Compound	Symmetry	System	Method	Result
BaGe₄O₉	Pnc2, no. 30	-	ML-r2SCAN	mean lattice thermal conductivity with one isotope of each element at 300 K by the Boltzmann equation in r2SCAN 2.34 W/(m K)
ZnInTe₅	C2, no. 5	-	ML-r2SCAN+rVV10	mean lattice thermal conductivity with one isotope of each element at 300 K by the Boltzmann equation in r2SCAN 1.21 W/(m K)
ZnPdF₆	R3̄, no. 148	-	ML-r2SCAN+rVV10	mean lattice thermal conductivity with one isotope of each element at 300 K by the Boltzmann equation in r2SCAN 8.0 W/(m K)
Sr₂SnW₂O₈	P2₁/c, no. 14	T = 300 K	ML-r2SCAN+U	isotopically pure lattice thermal conductivity 2.01 W/(m K)
Sc₂Te₅O₁₃	Cm, no. 8	temperature: 300	ML-r2SCAN+D4	mean lattice thermal conductivity with one isotope of each element at 300 K by the Boltzmann equation in r2SCAN 1.93 W/(m K)
Mg₂BeAs₂	P3̄m1, no. 164	temperature: 300	ML-r2SCAN+rVV10	mean lattice thermal conductivity with one isotope of each element at 300 K by the Boltzmann equation in r2SCAN 4.5 W/(m K)
Ba₂HgP₂	Cmc2₁, no. 36	T = 300 K	ML-r2SCAN+rVV10	isotopically pure lattice thermal conductivity 1.28 W/(m K)
Ba₄Fe₂Se₄I₅	I4/m, no. 87	T = 300 K	ML-r2SCAN+rVV10	isotopically pure lattice thermal conductivity 0.65 W/(m K)